{"formula": "Ca3Mn2O6", "sg": "C2/c", "xc": "ML-DFT (r2SCAN)", "stiffness coefficient c13 [GPa]": 72}
{"formula": "Ta3GeN", "sg": "#63", "xc": "ML-DFT (r2SCAN)", "visible transmittance T_vis at a film thickness of 10 nm [%]": 20.9}
{"formula": "Ba2MgUCu2Se7", "sg": "#12", "xc": "ML-r2SCAN+SOC", "spin-orbit-induced spin splitting in the valence band [meV]": 0.00}
{"formula": "Ta4Ti", "sg": "#87", "xc": "ML-DFT (r2SCAN)", "−ε′/ε″ (633 nm)": 0.49}